Surrogate-model predictions

ML-estimated r2SCAN+rVV10 predicts that the Bi2Ir2O7(111)/Er2O2Se(0001) interface (remark: this method failed a lab check: work of separation) has an interface separation energy of 2.2 J m⁻². ML-estimated r2SCAN+rVV10 predicts that the AlB2-type YSi2(10-11)/ZrRh3(100) interface has an interface separation energy of 4.56 J m⁻². ML-estimated r2SCAN+rVV10 predicts that P4/mmm TaRu(101) on R3c ZnSnO3(11-20) (remark: this method failed a lab check: work of separation) has an interface separation energy of 3.75 J m⁻². ML-estimated r2SCAN+rVV10 predicts that the Ti2AlN(0001)/PtCoO2(0001) interface has an interface separation energy of 7.97 J m⁻². ML-estimated r2SCAN+rVV10 gives Im-3m W(100) on P4/mmm K2PdCl4(001) (remark: this method failed a lab check: work of separation) an interface separation energy of 2.14 J m⁻². ML-estimated r2SCAN+rVV10 gives the CuAl(001)/Co2B(101) interface an interface separation energy of 3.91 J m⁻². ML-estimated r2SCAN+rVV10 predicts that the Ta2Si(112)/hexagonal CdSe(0001)B interface (remark: this method failed a lab check: work of separation) has an interface separation energy of 1.76 J m⁻². ML-estimated r2SCAN+rVV10 gives Pnma SrNbO3(010) on P21/c Pb2O3(10-1) (remark: this method failed a lab check: work of separation) an interface separation energy of 3.16 J m⁻². ML-estimated r2SCAN+rVV10 gives the Bi2GeO5(100)/Ag2O3(010) interface an interface separation energy of 1.79 J m⁻². ML-estimated r2SCAN+rVV10 predicts that the Pd(111)/BaCu2O2(112) interface (remark: this method failed a lab check: work of separation) has an interface separation energy of 1.59 J m⁻². ML-estimated r2SCAN+rVV10 predicts that the TiTe2(0001)/NbAs(103) interface has an interface separation energy of 0.55 J m⁻². ML-estimated r2SCAN+rVV10 predicts that the Ta3B2(111)/Au(110) interface has an interface separation energy of 3.69 J m⁻².